Neural-network predictions.

Task: estimate the ML-r2SCAN result for MgHfNi6 in P4/mmm.
Answer: interband contribution to ε_2 at 1.5 eV 40.2

Q: What does ML-r²SCAN shifted to the HSE06 gap give for RuW2(P2O7)3 in P21/c?
A: The direct absorption onset at α = 10 μm⁻¹ is 2.32 eV.